# Approximate values from a learned model for possibly hypothetical materials (not calculations)

ML-r2SCAN+rVV10 with HSE06 band edges predicts that B6O(0001) covered by FeSn2(110), coincidence cell 3 (remark: this method failed a lab check) has an n-type barrier height of 0.35 eV.
ML-r2SCAN+rVV10 with HSE06 band edges predicts that the Ir(001)/LiYF4(112) interface has an n-type barrier height of 4.86 eV.
ML-r2SCAN predicts that NiFe2Si3 (space group No. 19) has a Drude plasma energy ħΩ_p of 1.47 eV.
ML-r2SCAN+rVV10 predicts that non-crystalline Si–Al–O–N (24.8 at.% Si, 13.9 at.% Al, 42.9 at.% O and 18.4 at.% N) (remark: a learned potential made the glass) has a density (d) of 2.78 g/cm3.
ML-HSE06 predicts that Si_As in InAsS4 (space group No. 82) (remark: further charges may be stable) has a (0/-) level relative to the valence band maximum of 0.67 eV.
ML-r2SCAN predicts that Ca4B6Pt2O17 (space group No. 2) has an elastic shear modulus of 54 GPa.
ML-r2SCAN predicts that W7HfThCa23O48 (space group No. 2) has a κL (avg., isotopically pure, 300 K, r2SCAN-BTE) of 2.66 W/(m K).
ML-r2SCAN gives a (001)-oriented surface of VTiB3 (space group No. 51) a workfunction of 3.96 eV.
ML-r2SCAN+rVV10 predicts that non-crystalline Na–Ga–In–O (35.9 at.% Na, 15.2 at.% Ga, 3.3 at.% In and 45.7 at.% O) (remark: a learned potential made the glass) has a formation energy of -1.91 eV atom⁻¹.
ML-r2SCAN+rVV10 predicts that non-crystalline Si–Sr–Y–Zr–O–N (23.6 at.% Si, 8.1 at.% Sr, 4.3 at.% Y, 2.7 at.% Zr, 49.7 at.% O and 11.6 at.% N) (remark: a learned potential made the glass) has a density (d) of 3.55 g/cm3.
ML-r2SCAN+rVV10 gives a (012)-oriented surface of molybdenum triselenide (space group No. 11) a workfunction of 4.80 eV.
ML-r2SCAN predicts that NaGeB3 (space group Pa-3) has a static dielectric constant κ of 11.5.
ML-r2SCAN gives SrCaC2O6 (space group No. 15) a high-frequency dielectric constant ε∞ of 2.66.
ML-HSE06 + spin-orbit coupling predicts that In0.875Ga0.125As0.125P0.875/GaAsP (6.25% P), strained to InP (001) (remark: this method failed a lab check) has a valence band offset of In0.875Ga0.125As0.125P0.875 with respect to GaAs0.9375P0.0625 of -0.50 eV.
ML-r2SCAN+rVV10 with HSE06 band edges gives Fm-3m HfC(100) on C2/c Y2SiO5(11-1), fit 2 (remark: this method failed a lab check) an n-type barrier height of 2.66 eV.
ML-r2SCAN+rVV10 with HSE06 band edges predicts that interstitial H in BaBeCl4 (space group P21/m) (in the growth that favours it most) (remark: further charges may be stable) has a ΔHf (EF = E_VBM + Eg/2) of 2.25 eV.